Estimates, from a fitted model

# ML-estimated second-order elastic constant C33 [GPa]; ML-estimated highest phonon frequency [THz]; ML-estimated Young modulus [GPa]
HoNi2Au2C, 250 17 135
ZnBrF (P4/nmm), 41 12 44.8
TiSnAu2 (I4/mmm), 160 4.9 75
Mg0.0605Ca0.0025Zr0.063Al0.874N, 320 25 264
Si0.2Ge1.8Te3 (P-31c), 34 12 28.6
Se0.02Te0.98O2, 100 24 53
Nd2FeIr4Ge2 (I4/mmm), 260 8.2 173
Mn3O, 230 13 177
HoRu2Si2C, 310 22 203
HfGaSn, 200 6.5 146
KLa4Mo2NO15, 130 34 87
ZnP, 140 11 123
Ba4PBi0.92Mn0.08O (I4mm), 67 9.1 51
SrZn(CO3)2, 100 43 96
ZnHfF6 (R-3), 67 19 47.2
Sc0.25Ho0.75, 80 4.8 66
B2MoPd2C, 420 28 245
Mn0.735Zn0.245Mg0.01Ca0.01CO3, 130 45 112
Se0.7S0.3, 80 10 23.2
NdAsPt, 150 5.9 119
Mo5SiO2, 400 18 277
Na0.376K0.024NiO2, 130 21 100
K3Cr2HO8 (P-3m1), 46 43 29.8
Y10Se14O, 110 9.0 80
SeF2, 42 18 22.4
Rh2Se3O12, 110 27 93
Tb3PdBr11, 35 7.3 22.1
NbFe2P2C, 370 19 320
Hf0.92Ce0.08O2, 280 23 240
IB2, 63 43 68
Sm3Si2W, 150 9.5 120
Gd4Al3P3O18, 280 33 190